Estimates for ideal, clean interfaces

Cu3TaTe4(110) (P-43m) covered by PdGa(110) (P213) by surrogate r²SCAN+rVV10 (remark: this method failed a lab check: work of separation) => work of separation 1.24 J/m²
ThO2(111) (Fm-3m) covered by Sn(101) (I41/amd) by surrogate r²SCAN+rVV10 (remark: this method failed a lab check: work of separation) => work of separation 0.51 J/m²
Fe(110) on top of Bi2O3(010) by surrogate r²SCAN+rVV10 (remark: this method failed a lab check: a work of adhesion's change between two substrates) => work of separation 1.35 J/m²
R-3m RbTbSe2(0001) on Fm-3m KCl(100) by surrogate r²SCAN+rVV10 => work of separation 0.17 J/m²
Pnma CaSnO3(100) on Pnma SrHfO3(001) by surrogate r²SCAN+rVV10 => work of separation 3.22 J/m²
CdSe(110) (F-43m) covered by V8N(100) (P42/mnm) by surrogate r²SCAN+rVV10 (remark: this method failed a lab check: work of separation) => work of separation 2.56 J/m²
YbIn(111) (Pm-3m) covered by Rh(111) (Fm-3m) by surrogate r²SCAN+rVV10 => work of separation 3.29 J/m²
GeTe(100) (Fm-3m) covered by Pd2B(010) (Pnnm) by surrogate r²SCAN+rVV10 (remark: this method failed a lab check: work of separation) => work of separation 1.46 J/m²
NaBr(100) (Fm-3m) covered by LiF(100) (Fm-3m) by surrogate r²SCAN+rVV10 => work of separation 0.22 J/m²
TiGe2(010) (Fddd) covered by Ti2C(100) (Fd-3m) by surrogate r²SCAN+rVV10 => work of separation 2.6 J/m²
CdGeAs2(101) (I-42d) covered by Ru2B3(10-10) (P63/mmc) by surrogate r²SCAN+rVV10 (remark: this method failed a lab check: work of separation) => work of separation 1.77 J/m²
MnPd(001) (P4/mmm) covered by PdSi(011) (Pnma) by surrogate r²SCAN+rVV10 => work of separation 3.33 J/m²
LaGa2(10-12) (P6/mmm) covered by NbP(001) (I41md) by surrogate r²SCAN+rVV10 => work of separation 2.7 J/m²
ZrCl2(0001) (R3m) covered by ZnSe(110) (F-43m) by surrogate r²SCAN+rVV10 => work of separation 0.19 J/m²
MgTa2O6(100) (P42/mnm) covered by BaAgP(10-10) (P63/mmc) by surrogate r²SCAN+rVV10 => work of separation 0.59 J/m²
Os(0001) on top of MoC(10−10) by surrogate r²SCAN+rVV10 (remark: this method has passed no lab check, and failed one on pairs that react) => work of separation 5.39 J/m²